Task: estimate the ML-r²SCAN result for YLu2Cr3Te3O18 (P42nm).
Answer: shear modulus of elasticity 91 GPa

Q: What does ML-r2SCAN+rVV10 give for tetragonal Sr$_3$Ti$_2$O$_7$(001) on a cubic Ge(111) substrate (remark: this method failed a lab check)?
A: The W$_{sep}$ is 1.00 J/m^2.

Task: estimate the ML-r2SCAN+rVV10 result for amorphous Ta70Ge21P9 oxide (remark: a learned potential made the glass).
Answer: energy of formation -2.72 eV per atom

Task: estimate the ML-HSE06 result for CsLi4NbO5 (P-1).
Answer: electronic dielectric constant 3.20

Task: estimate the ML model of a dielectric-dependent hybrid with spin–orbit coupling result for the PbHfO$_3$/Sr$_{0.5}$Pb$_{0.5}$HfO$_3$ heterojunction (substrate: Sr$_{0.5}$Pb$_{0.5}$ZrO$_3$(001)) (remark: this method failed a lab check).
Answer: CBM of Sr$_{0.5}$Pb$_{0.5}$HfO$_3$ relative to PbHfO$_3$ 0.87 eV

Q: What does ML-HSE06 with spin–orbit coupling give for the In$_{0.875}$Ga$_{0.125}$As$_{0.125}$P$_{0.875}$/Zn$_{0.9375}$Mg$_{0.0625}$Se heterojunction (substrate: CdTe(001)) (remark: this method failed a lab check)?
A: The CBM of Zn$_{0.9375}$Mg$_{0.0625}$Se relative to In$_{0.875}$Ga$_{0.125}$As$_{0.125}$P$_{0.875}$ is 0.31 eV.

Q: What does ML-RPBE give for Sr$_{11}$In$_3$Fe$_4$SnGe$_3$ (113) (P4mm, No. 99)?
A: The carbon adsorption energy calculated with the RPBE functional is 2.62 eV.

Task: estimate the ML-r²SCAN result for an amorphous SiO$_2$/HfO$_2$ gate stack with 50% Mg–50% Ta oxide dipole layer (remark: a learned potential made the glass; this method failed a lab check; the HfO2 is largely crystalline).
Answer: ΔV$_{th}$ -0.162 V

Task: estimate the ML-HSE06 result for Sc2InW5Se3 (P3m1).
Answer: predicted energy gap 0.00 eV

Q: What does ML-r2SCAN+rVV10 give for a-Al-La-Si-Ba-O-N (cation ratio Al:La:Si:Ba = 34:29:20:17, N/(N+O) = 0.16) (remark: a learned potential made the glass)?
A: The Young's modulus E is 81 GPa.

Q: What does ML-r²SCAN give for Mg3PtIn (C2/m)?
A: The plasma energy ħω_p is 5.47 eV.

Task: estimate the ML-r²SCAN result for InNbRuO$_6$ (P4$_2$nm, No. 102) (remark: without LO-TO splitting).
Answer: highest phonon wavenumber at q = 0 (without LO–TO splitting) 794 cm⁻¹

Task: estimate the ML-r²SCAN result for Yb$_3$Si$_5$ (P-62m, No. 189).
Answer: shear modulus of elasticity 56 GPa

Task: estimate the ML-r2SCAN+rVV10 with HSE06 band edges result for the GaSe(0001) [P6$_3$/mmc]/hexagonal MgO(0001)A interface.
Answer: VBM of GaSe relative to MgO 1.18 eV

Q: What does ML-r2SCAN+rVV10 give for Au(001) in contact with Ti-terminated Ti$_2$SnC(0001) (remark: this method failed a lab check)?
A: The W$_{sep}$ is 4.49 J/m^2.

Task: estimate the ML-BEEF-vdW, on RPBE's structures result for MgTi$_4$N$_5$ (001) (C2/m, No. 12).
Answer: adsorption energy ΔE_H calculated with the BEEF-vdW functional -0.29 eV